Estimates for ideal, clean interfaces

When a Cu(111) coating on W5Si3-type W5Si3(101) is calculated with ML-predicted r2SCAN+rVV10 (remark: this method has passed no lab check, and failed one on pairs that react), the work of interfacial separation per unit area is 3.56 J m-2.

When trigonal AgScSe2(0001) grown on orthorhombic La3TaO7(110) is calculated with ML-predicted r2SCAN+rVV10, the interface separation energy is 1.62 J m-2.

When hexagonal WSe2(0001) grown on B3 BeTe(100) is calculated with ML-predicted r2SCAN+rVV10, the interface separation energy is 0.34 J m-2.

We ran ML-predicted r2SCAN+rVV10 on cubic LaCd(110) grown on fcc Cu(100) and found that its interface separation energy is 2.43 J m-2.

We ran ML-predicted r2SCAN+rVV10 on TaN(11-20) [P-6m2] grown on tetragonal InGaAs2(112) [zincblende (110)] (remark: this method failed a lab check: work of separation) and found that its interface separation energy is 1.86 J m-2.

We ran ML-predicted r2SCAN+rVV10 on R-3m NaHoS2(0001) on F-43m BAs(111)B and found that its interface separation energy is 0.7 J m-2.

When Fm-3m Cu(111) on R3m RbIO3(11-20) is calculated with ML-predicted r2SCAN+rVV10 (remark: this method failed a lab check: work of separation), the interface separation energy is 0.79 J m-2.

When 3C-Ag(111) grown on cubic BaMoO3(111) is calculated with ML-predicted r2SCAN+rVV10, the interface separation energy is 2.1 J m-2.

When cubic MgPd(111) grown on cubic ZnGa2O4(111) is calculated with ML-predicted r2SCAN+rVV10 (remark: this method failed a lab check: work of separation), the interface separation energy is 3.02 J m-2.

When tetragonal Nb5Si3(101) grown on cubic PdCu3(110) is calculated with ML-predicted r2SCAN+rVV10, the interface separation energy is 3.87 J m-2.

We ran ML-predicted r2SCAN+rVV10 on cubic CoSi(110) grown on cubic CsF(100) (remark: this method failed a lab check: work of separation) and found that its interface separation energy is 0.61 J m-2.

When Im-3m W(110) on P-31m PbSb2O6(11-20) is calculated with ML-predicted r2SCAN+rVV10 (remark: this method failed a lab check: work of separation), the interface separation energy is 3.39 J m-2.

When cubic Ge(100) grown on orthorhombic Bi2TeO5(100) is calculated with ML-predicted r2SCAN+rVV10, the interface separation energy is 0.8 J m-2.

We ran ML-predicted r2SCAN+rVV10 on a Zn(0001) coating on orthorhombic perovskite-type LaScO3(001) (remark: this method failed a lab check: a work of adhesion's change between two substrates) and found that its work of interfacial separation per unit area is 0.87 J m-2.

When hexagonal La(0001) grown on cubic CoSi2(110) is calculated with ML-predicted r2SCAN+rVV10, the interface separation energy is 3.34 J m-2.

When cubic Laves phase MgCu2(110) grown on cubic CuI(110) is calculated with ML-predicted r2SCAN+rVV10 (remark: this method failed a lab check: work of separation), the interface separation energy is 1.28 J m-2.

We ran ML-predicted r2SCAN+rVV10 on Fm-3m Al(111) on Fd-3m ZnGa2O4(111) (remark: this method failed a lab check: work of separation) and found that its interface separation energy is 2.69 J m-2.

We ran ML-predicted r2SCAN+rVV10 on tetragonal Hf2Ge(101) grown on rhombohedral CuInO2(01-12) (remark: this method failed a lab check: work of separation) and found that its interface separation energy is 2.01 J m-2.

When P-62m Pd2Si(0001) on Imma Ca3GeO(110) is calculated with ML-predicted r2SCAN+rVV10 (remark: this method failed a lab check: work of separation), the interface separation energy is 2.2 J m-2.

We ran ML-predicted r2SCAN+rVV10 on orthorhombic WTe2(001) grown on cubic MgAg(110) and found that its interface separation energy is 0.78 J m-2.

When hexagonal NiSb(0001) grown on rhombohedral Bi2Te3(0001) is calculated with ML-predicted r2SCAN+rVV10 (remark: this method failed a lab check: work of separation), the interface separation energy is 1.4 J m-2.

We ran ML-predicted r2SCAN+rVV10 on Fm-3m Cu(100) on Im-3m Cs(100) and found that its interface separation energy is 0.78 J m-2.

When a Rh(001) coating on Si-terminated X1 oxyorthosilicate-type La2SiO5(010) is calculated with ML-predicted r2SCAN+rVV10 (remark: this method failed a lab check: a work of adhesion's change between two substrates), the work of interfacial separation per unit area is 1.18 J m-2.

When orthorhombic MoP2(010) grown on face-centered cubic Pd(100) is calculated with ML-predicted r2SCAN+rVV10, the interface separation energy is 3.57 J m-2.

We ran ML-predicted r2SCAN+rVV10 on cubic NiAl(110) grown on monoclinic As2Te3(001) (remark: this method failed a lab check: work of separation) and found that its interface separation energy is 1.29 J m-2.

When a Ca(111) coating on rock salt-type VC(110) is calculated with ML-predicted r2SCAN+rVV10 (remark: this method has passed no lab check, and failed one on pairs that react), the work of interfacial separation per unit area is 3.17 J m-2.

We ran ML-predicted r2SCAN+rVV10 on cubic YZn(111) grown on inverse perovskite Ti3InN(111) and found that its interface separation energy is 2.67 J m-2.

When orthorhombic PtSi(011) grown on body-centered cubic Nb(110) is calculated with ML-predicted r2SCAN+rVV10, the interface separation energy is 3.75 J m-2.

We ran ML-predicted r2SCAN+rVV10 on an AgMg(110) coating on fluorite-type CeO2(110) (remark: this method failed a lab check: a work of adhesion's change between two substrates) and found that its work of interfacial separation per unit area is 1.58 J m-2.

When cubic Pd3Sn(111) grown on orthorhombic Cu2GeTe3(121) is calculated with ML-predicted r2SCAN+rVV10, the interface separation energy is 1.47 J m-2.

We ran ML-predicted r2SCAN+rVV10 on monoclinic Nb6C5(021) grown on δ-TaNi3(100) and found that its interface separation energy is 3.69 J m-2.

We ran ML-predicted r2SCAN+rVV10 on an Os(0001) coating on thortveitite-type Y2Si2O7(111) (remark: this method failed a lab check: a work of adhesion's change between two substrates) and found that its work of interfacial separation per unit area is 0.95 J m-2.